Predictions of a model fitted to DFT for materials that may not exist:

ML-r²SCAN with HSE06 band edges gives VNi₂Ga in contact with Si(110) (remark: this method failed a lab check) an electron barrier of 0.5 eV.
ML-r²SCAN predicts that a crystalline Hf₃TaN₄/amorphous Al₂O₃ gate stack (remark: a learned potential made the glass; this method failed a lab check) has an effective work function of 4.9 eV.